Estimates from a network trained on simulations for possibly hypothetical materials.

| Formula | Symmetry | Theory | Remark | Result |
|---|---|---|---|---|
| ordered Mg0.75Zn0.25Au | P4/mmm | ML-r2SCAN meta-GGA | - | energy of formation -0.5 eV/atom |
| amorphous ZrO2 covered by Pt3Be | - | ML-r2SCAN meta-GGA | a learned potential made the glass | unrelaxed work of separation 2.0 J/m² |